ML estimates for known or invented materials:

| compound | space group | case | theory | total energy change on exchanging the positions of two nearby atoms [eV] |
|---|---|---|---|---|
| ScEu₄B₃N₆ | Im3̄m | interchange of one Eu atom and one Sc atom, charge: 0 | ML-r2SCAN | 1.37 |
| aluminum carbide AlC | C2/m | interchange of one C atom and one Al atom, charge: 0 | ML-r2SCAN | 5.45 |
| intermetallic CrNi₃Ir | P2₁/m | interchange of one Cr atom and one Ir atom, charge: 0 | ML-r2SCAN | 0.00 |
| Ho₃P₂S | Immm | interchange of one S atom and one Ho atom, charge: 0 | ML-r2SCAN | 8.97 |
| TeSO4 | C2/c | Te and S on each other's sites, charge: 0 | ML-r2SCAN | 1.31 |
| calcium palladium silicide CaPd₂Si₂ | I4/mmm | interchange of one Pd atom and one Si atom, charge: 0 | ML-r2SCAN | 1.20 |
| intermetallic NiPt₅Al₂ | Pbam | interchange of one Pt atom and one Ni atom, charge: 0 | ML-r2SCAN | 0.36 |
| strontium ruthenium silicide SrRu₂Si₂ | I4/mmm | interchange of one Ru atom and one Si atom, charge: 0 | ML-r2SCAN | 3.96 |